Estimates for ideal, clean interfaces

According to ML-estimated r2SCAN+rVV10, an YPt$_{3}$ (110) (Pm$\bar{3}$m)/TlI (001) (Cmcm) junction (remark: this method failed a lab check: work of separation) has a work of separation W$_{sep}$ of 1.6 J/m². At the ML-estimated r2SCAN+rVV10 level, a NiAl (110)/polar orthorhombic hafnia-structured HfO$_{2}$ (110) stack (remark: this method failed a lab check: a work of adhesion's change between two substrates) shows a work of separation W$_{sep}$ of 1.7 J/m². According to ML-estimated r2SCAN+rVV10, a HgIn (01$\bar{1}$2) (R$\bar{3}$m)/Ta$_{2}$Si (211) (I4/mcm) junction has a work of separation W$_{sep}$ of 2.1 J/m². At the ML-estimated r2SCAN+rVV10 level, Fm-3m PbTe(100) on F-43m HfPdSn(100) shows a work of separation W$_{sep}$ of 1.7 J/m². At the ML-estimated r2SCAN+rVV10 level, a NiS (11$\bar{2}$0) (R3m)/FePt (001) (P4/mmm) junction shows a work of separation W$_{sep}$ of 3.6 J/m². According to ML-estimated r2SCAN+rVV10, a WSi$_{2}$ (001) (I4/mmm)/ScNiBi (110) (F$\bar{4}$3m) junction (remark: this method failed a lab check: work of separation) has a work of separation W$_{sep}$ of 2.4 J/m². According to ML-estimated r2SCAN+rVV10, a LuPd (110) (Pm$\bar{3}$m)/B (01$\bar{1}$2) (R$\bar{3}$m) junction (remark: this method failed a lab check: work of separation) has a work of separation W$_{sep}$ of 3.7 J/m². At the ML-estimated r2SCAN+rVV10 level, a RuSb$_{2}$ (010) (Pnnm)/Mg$_{3}$Sb$_{2}$ (01$\bar{1}$1) (P$\bar{3}$m1) junction shows a work of separation W$_{sep}$ of 0.8 J/m².